Compound; Space group; Functional; Shear modulus of elasticity [GPa]
C10H8HgI2N2S2; C2/c; ML-r2SCAN+rVV10; 4.81
SrCa5Al18InTe6Ir3; P2/m; ML-DFT-r2SCAN; 39.9
Ca4Lu2Sn6O15; P-62m; ML-DFT-r2SCAN; 38.2
SnY3S6; R-3; ML-DFT-r2SCAN; 23.7
AuInSe2; I-42m; ML-r2SCAN+rVV10; 9.4
Bi3O4; P6_3/mmc; ML-DFT-PBEsol; 19.4
BaCaMgN2; P2_1/c; ML-DFT-r2SCAN; 37.6
AlZr4C3; Pm-3m; ML-DFT-r2SCAN; 117
ZnNi11Ga4; I4/mmm; ML-DFT-r2SCAN; 82
Ca2Sc5Te3; Ibam; ML-DFT-r2SCAN; 28.1
Ca3Sc5Zr2N10; P4mm; ML-DFT-r2SCAN; 120
ErCuW2O8; P-1; ML-DFT-r2SCAN; 49
LiBr3; Pnma; ML-DFT-r2SCAN; 6.6
LaZnGa2Al; P-3m1; ML-DFT-r2SCAN; 43.8
Be2SnAs2Se; I-4m2; ML-r2SCAN+rVV10; 48.8
Zn4As2Se; R3m; ML-r2SCAN+rVV10; 32.9
V5Mo4Rh; P4/mmm; ML-DFT-r2SCAN; 75
La3Pt4Al2; C2/m; ML-DFT-r2SCAN; 21.1
CaB2C6; Fmm2; ML-r2SCAN+rVV10; 88
K2InGe4Sb7; P2_1/m; ML-r2SCAN+rVV10; 14.6
CuAu2AsS2; I-4m2; ML-r2SCAN+rVV10; 14.3
CaRhZn2Ga; Imm2; ML-DFT-r2SCAN; 23.8
NbIn2Te6S3; Imma; ML-r2SCAN+D4; 12.2
CsReO2Br4; P2_1/c; ML-DFT-r2SCAN; 4.63